Estimated by a model fitted to DFT

{"formula": "cubic Y2O3", "sg": "Ia-3", "case": "interstitial K next to interstitial Mn", "xc": "ML-estimated HSE06", "association energy (positive if bound) for (K_{i}–Mn_{i})••• from K_{i}• + Mn_{i}•• [eV]": -0.44}
{"formula": "magnesium monoxide", "sg": "#225", "case": "beryllium substitutional on magnesium paired with a sulfur substitutional on oxygen", "xc": "ML-predicted HSE06", "association energy (positive if bound) for (Be_{Mg}–S_{O})•• from Be_{Mg}× + S_{O}•• [eV]": 1.79}
{"formula": "hexagonal La2O3", "sg": "P-3m1", "case": "Al on La's site next to Sn on La's site", "xc": "ML-HSE06", "association energy (positive if bound) for (Al_{La}–Sn_{La})•• from Al_{La}• + Sn_{La}• [eV]": 0.17}
{"formula": "bixbyite diindium trioxide", "sg": "#206", "case": "aluminum substitutional on indium paired with a molybdenum substitutional on indium", "xc": "ML-HSE06", "association energy (positive if bound) for (Al_{In}–Mo_{In})••• from Al_{In}× + Mo_{In}••• [eV]": 0.2}
{"formula": "2H-moly disulfide", "case": "antimony substitutional on molybdenum paired with an interstitial chromium atom", "xc": "ML-estimated HSE06", "association energy (positive if bound) for neutral pair from neutral constituents [eV]": 1.86}
{"formula": "monoclinic zirconium(IV) oxide", "sg": "#14", "case": "magnesium substitutional on zirconium paired with a tungsten substitutional on zirconium", "xc": "ML-predicted HSE06", "association energy (positive if bound) for (Mg_{Zr}–W_{Zr})′′′ from Mg_{Zr}′′ + W_{Zr}′ [eV]": -0.25}
{"formula": "wurtzite zinc monoxide", "case": "silicon substitutional on zinc paired with an interstitial chlorine atom", "xc": "ML-predicted HSE06", "association energy (positive if bound) for (Si_{Zn}–Cl_{i})••• from Si_{Zn}•• + Cl_{i}• [eV]": -1.17}
{"formula": "ZB gallium monoarsenide", "case": "cadmium substitutional on gallium paired with a silicon substitutional on gallium", "xc": "ML-predicted HSE06", "association energy (positive if bound) for (Cd_{Ga}–Si_{Ga})× from Cd_{Ga}′ + Si_{Ga}• [eV]": 0.34}
{"formula": "cubic aluminium arsenide", "case": "iodine substitutional on arsenic paired with an arsenic vacancy", "xc": "ML-HSE06", "association energy (positive if bound) for E_F at the VBM [eV]": -0.86}
{"formula": "zinc-blende cadmium(II) telluride", "sg": "#216", "case": "silver substitutional on cadmium paired with a molybdenum substitutional on cadmium", "xc": "ML-HSE06", "association energy (positive if bound) for (Ag_{Cd}–Mo_{Cd})× from Ag_{Cd}′ + Mo_{Cd}• [eV]": 0.3}
{"formula": "rutile GeO2", "sg": "P42/mnm", "case": "Be on Ge's site next to a vacancy of Ge", "xc": "ML-predicted HSE06", "association energy (positive if bound) for (Be_{Ge}–V_{Ge})× from Be_{Ge}× + V_{Ge}× [eV]": 1.67}
{"formula": "alpha-aluminum(III) oxide", "sg": "#167", "case": "beryllium substitutional on aluminum paired with a germanium substitutional on aluminum", "xc": "surrogate HSE06", "association energy (positive if bound) for (Be_{Al}–Ge_{Al})× from Be_{Al}′ + Ge_{Al}• [eV]": 0.72}
{"formula": "zinc-blende SiGe", "sg": "F-43m", "case": "F on Ge's site next to Sc on Ge's site, an ordered alloy", "xc": "ML-predicted HSE06", "association energy (positive if bound) for (F_{Ge}–Sc_{Ge})• from F_{Ge}•• + Sc_{Ge}′ [eV]": 1.24}
{"formula": "c-elemental silicon", "case": "tellurium substitutional paired with an interstitial lithium atom", "xc": "ML-HSE06", "association energy (positive if bound) for neutral pair from neutral constituents [eV]": 0.43}
{"formula": "wurtzite GaN", "sg": "P63mc", "case": "Sr on Ga's site next to interstitial Ni", "xc": "estimated HSE06", "association energy (positive if bound) for E_F at midgap [eV]": 0.84}
{"formula": "h-boron nitride", "sg": "#194", "case": "lanthanum substitutional on boron paired with a selenium substitutional on nitrogen", "xc": "ML-estimated HSE06", "association energy (positive if bound) for (La_{B}–Se_{N})• from La_{B}× + Se_{N}• [eV]": 0.72}
{"formula": "alpha-quartz silicon(IV) oxide", "case": "calcium substitutional on silicon paired with a zinc substitutional on silicon", "xc": "ML-predicted HSE06", "association energy (positive if bound) for E_F at the VBM [eV]": 2}
{"formula": "monoclinic hafnium(IV) oxide", "sg": "#14", "case": "tellurium substitutional on oxygen paired with a titanium substitutional on hafnium", "xc": "ML-HSE06", "association energy (positive if bound) for neutral pair from neutral constituents [eV]": 1.09}
{"formula": "indium gallium zinc oxide", "sg": "#10", "case": "aluminum substitutional on gallium paired with a tellurium substitutional on oxygen, atomically ordered alloy", "xc": "estimated HSE06", "association energy (positive if bound) for (Al_{Ga}–Te_{O})× from Al_{Ga}× + Te_{O}× [eV]": 0.04}
{"formula": "wurtzite AlN", "sg": "P63mc", "case": "C on N's site next to Cd on Al's site", "xc": "ML-HSE06", "association energy (positive if bound) for neutral pair from neutral constituents [eV]": 1.16}
{"formula": "monoclinic gallium sesquioxide", "case": "molybdenum substitutional on gallium paired with a gallium interstitial", "xc": "ML-HSE06", "association energy (positive if bound) for E_F at the CBM [eV]": 0.8}
{"formula": "ceria (CeO2)", "sg": "Fm-3m", "case": "C on Ce's site next to a vacancy of O", "xc": "ML-estimated HSE06", "association energy (positive if bound) for (C_{Ce}–V_{O})•••• from C_{Ce}•• + V_{O}•• [eV]": 0.6}
{"formula": "3C-SiC", "sg": "F-43m", "case": "Hf on C's site next to Sn on C's site", "xc": "ML-estimated HSE06", "association energy (positive if bound) for (Hf_{C}–Sn_{C})• from Hf_{C}• + Sn_{C}× [eV]": 0.55}
{"formula": "gallium(III) antimonide-I", "case": "boron substitutional on gallium paired with an interstitial copper atom", "xc": "ML-estimated HSE06", "association energy (positive if bound) for (B_{Ga}–Cu_{i})• from B_{Ga}× + Cu_{i}• [eV]": 0.05}
{"formula": "hafnon (hafnium(IV) silicate)", "case": "lanthanum substitutional on silicon paired with a tellurium substitutional on oxygen", "xc": "ML-predicted HSE06", "association energy (positive if bound) for E_F at the VBM [eV]": 2.53}
{"formula": "diamond-cubic germanium", "case": "interstitial iron atom paired with an interstitial sodium atom", "xc": "ML-predicted HSE06", "association energy (positive if bound) for neutral pair from neutral constituents [eV]": 0.17}
{"formula": "ordered Hf0.5Zr0.5O2", "sg": "#7", "case": "calcium substitutional on zirconium paired with a tungsten substitutional on hafnium, atomically ordered alloy", "xc": "estimated HSE06", "association energy (positive if bound) for (Ca_{Zr}–W_{Hf})× from Ca_{Zr}′′ + W_{Hf}•• [eV]": 0.93}
{"formula": "anatase titanium(IV) oxide", "sg": "#141", "case": "lithium substitutional on titanium paired with a titanium vacancy", "xc": "ML-estimated HSE06", "association energy (positive if bound) for neutral pair from neutral constituents [eV]": 0.97}
{"formula": "rhombohedral perovskite lanthanum aluminium oxide", "case": "arsenic substitutional on aluminum paired with a carbon substitutional on oxygen", "xc": "ML-estimated HSE06", "association energy (positive if bound) for E_F at midgap [eV]": 1.53}
{"formula": "zinc-blende indium monophosphide", "case": "yttrium substitutional on indium paired with an interstitial oxygen atom", "xc": "ML-predicted HSE06", "association energy (positive if bound) for E_F at midgap [eV]": 0.32}